These calculated values have been blurred a little, so none is exact

At the approximate HSE06 level, a vacancy on the Si site beside substitutional O on the N sublattice in β-Si3N4 (P63/m) (remark: the host may rearrange around O_N–v_Si(0); O_N–v_Si can rearrange into a lower defect; v_Si can rearrange into a lower defect) shows a binding energy for O_N(+1) + v_Si(-1) → O_N–v_Si(0) of 2.51 eV.
At the approximate HSE06 level, interstitial F next to interstitial F in InGaZnO4 (P2/m) (an ordered alloy) (remark: F_i can rearrange into a lower defect) shows a binding energy with pair and constituents neutral of 2.09 eV.